Machine-learning estimates, not calculations

beta-Si$_3$N$_4$, yttrium–vacancy complex (Y$_{\mathrm{Si}}$–V$_{\mathrm{N}}$) by ML-predicted HSE06 → binding energy (positive if they attract) (between neutral defects) 4.76 eV
4H-SiC (space group P63mc), Ti on C's site next to interstitial C by ML-HSE06 → binding energy (positive if they attract) (Ti_C(+1) + C_i(+2) → Ti_C–C_i(+3)) 1.39 eV
Ge, carbon–tellurium complex (C$_{\mathrm{Ge}}$–Te$_{\mathrm{Ge}}$) by ML-HSE06 → binding energy (positive if they attract) (C_Ge(0) + Te_Ge(+2) + 2 e⁻ → C_Ge–Te_Ge(0)) 0.42 eV
α-quartz SiO2 (space group P3221), Ge on Si's site next to interstitial C by surrogate HSE06 → binding energy (positive if they attract) (Ge_Si(0) + C_i(-2) → Ge_Si–C_i(-2)) 0.98 eV
alpha-Al2O3 (space group R-3c), interstitial Cl next to interstitial Na by ML-HSE06 → binding energy (positive if they attract) (Fermi level at the conduction band's bottom) 0.59 eV
CaF2 (space group Fm-3m), Be on Ca's site next to interstitial F by estimated HSE06 → binding energy (positive if they attract) (Be_Ca(0) + F_i(-1) → Be_Ca–F_i(-1)) 0.56 eV
m-HfO$_2$, titanium–copper complex (Ti$_{\mathrm{Hf}}$–Cu$_{\mathrm{i}}$) by surrogate HSE06 → binding energy (positive if they attract) (Ti_Hf(-1) + Cu_i(-1) → Ti_Hf–Cu_i(-2)) 0.27 eV
CuAu-I ordered InGaAs$_2$ (space group P$\bar{4}$m2), nitrogen–nitrogen complex (N$_{\mathrm{As}}$–N$_{\mathrm{As}}$), compositionally ordered alloy by ML-estimated HSE06 → binding energy (positive if they attract) (N_As(0) + N_As(0) → N_As–N_As(0)) -0.19 eV